Ti4TaSc (space group P-1) by ML-r²SCAN -> atomisation energy per atom including spin-orbit effects 4.95 eV per atom
Ba2ZnGe5Pd4Pt3 (space group P-4m2) by ML-r²SCAN -> atomisation energy per atom including spin-orbit effects 4.38 eV per atom
ZnMg<sub>2</sub>Sb<sub>2</sub> (space group Cmc2<sub>1</sub>, #36) by ML-r²SCAN+rVV10 -> atomisation energy per atom including spin-orbit effects 2.44 eV per atom
V2Ir9Pd (space group P4/mmm) by ML-r²SCAN -> atomisation energy per atom including spin-orbit effects 6.24 eV per atom
MgLa<sub>3</sub>Ag<sub>3</sub>Te<sub>8</sub> (space group Cm, #8) by ML-r²SCAN+rVV10 -> atomisation energy per atom including spin-orbit effects 3.87 eV per atom
Zr<sub>3</sub>GeB (space group Cmcm, #63) by ML-r²SCAN -> atomisation energy per atom including spin-orbit effects 6.09 eV per atom
GeH3Cl3Sn (space group Pnma) by ML-r²SCAN+rVV10 -> atomisation energy per atom including spin-orbit effects 2.94 eV per atom
Zn<sub>5</sub>RhHf<sub>6</sub> (space group Immm, #71) by ML-r²SCAN -> atomisation energy per atom including spin-orbit effects 4.41 eV per atom
NiMgTl<sub>4</sub>O<sub>8</sub> (space group R3m, #160) by ML-r²SCAN -> atomisation energy per atom including spin-orbit effects 3.63 eV per atom
W<sub>4</sub>C<sub>3</sub>O<sub>2</sub> (space group R-3m, #166) by ML-r²SCAN+rVV10 -> atomisation energy per atom including spin-orbit effects 7.38 eV per atom
Pt<sub>3</sub>Ir<sub>10</sub>Co<sub>7</sub>Ga<sub>8</sub> (space group P-1, #2) by ML-r²SCAN -> atomisation energy per atom including spin-orbit effects 5.02 eV per atom
BiIn<sub>3</sub>V<sub>8</sub>O<sub>4</sub> (space group R-3m, #166) by ML-r²SCAN -> atomisation energy per atom including spin-orbit effects 4.65 eV per atom
AlMoB2 (space group Amm2) by ML-r²SCAN -> atomisation energy per atom including spin-orbit effects 5.80 eV per atom
Mg<sub>2</sub>In<sub>6</sub>Sr (space group I4/mcm, #140) by ML-r²SCAN -> atomisation energy per atom including spin-orbit effects 2.33 eV per atom
TiGa<sub>2</sub> (space group P-1, #2) by ML-r²SCAN -> atomisation energy per atom including spin-orbit effects 3.79 eV per atom
Sc<sub>5</sub>Ge<sub>2</sub>MoPPd<sub>2</sub> (space group Pccm, #49) by ML-r²SCAN+rVV10 -> atomisation energy per atom including spin-orbit effects 5.23 eV per atom